To the reader: each result here is what a machine-learned model estimates the named functional would give, not a calculation or measurement. Some random noise has been added.

Our surrogate r²SCAN+rVV10 estimate of the relaxed separation energy per unit area for the Ti(0001)/ScN(001) boundary decorated with 4.0e14 N atoms per square centimetre (remark: this method failed its lab check) is 2.9 J/m^2.
Note on K(110) bonded to Hf-terminated HfB2(0001) with 1.1e15 atoms/cm² of F in between (remark: this method has passed no lab check, and failed one on pairs that react): work of separation with surrogate r²SCAN+rVV10 is 0.7 J/m^2.
Surrogate r2SCAN meta-GGA | Au(001) on rutile-type SiO2(110) with 1.1e15 atoms/cm² of Cl trapped beneath the film (remark: not checked against measurements) | separation energy per unit area (after relaxation, impurity kept on the side that minimizes the energy) | 0.3 J/m^2
Here the relaxed separation work for Nb(110)/Ti2N(111) with H at 10.1 atoms per nm² between film and substrate (remark: not checked against measurements) is given by surrogate r2SCAN meta-GGA as about 2.3 J/m^2.
Surrogate r²SCAN+rVV10 relaxed work of separation (cost per unit area of detaching the film, with the impurity on the more favourable face) for V(110) on rutile-type TiO2(100) with 2/3 ML of Cl between them (remark: this method failed a lab check: a work of adhesion's change between two substrates): about 0.61 J/m^2.
We report the surrogate r²SCAN+rVV10 work of separation for the La(111)-on-Al-terminated Ti3AlC2(0001) interface carrying 3.8e14 Mg atoms per square centimetre (remark: this method has passed no lab check, and failed one on pairs that react) as about 1.97 J/m^2.
This section concerns an interface holding 3.0 atoms/nm² of S between Pd(111) and Si2N2O(110) (remark: this method failed its lab check), whose relaxed adhesion energy (work per area to split the interface, minimized over which surface keeps the impurity) in surrogate r²SCAN+rVV10 is 1.04 J/m^2.
For reference, the surrogate r2SCAN meta-GGA work of separation for Cr(110) on ThO2(110) with C at 3.0 atoms per nm² between them (remark: not checked against measurements) is 0.8 J/m^2.
Note that the surrogate r2SCAN meta-GGA relaxed work of separation (impurity left on the energetically preferred surface) for Os(0001)/CaF2(111) with Cl at a coverage of 1/2 ML between film and substrate (remark: not checked against measurements) is 0.1 J/m^2.
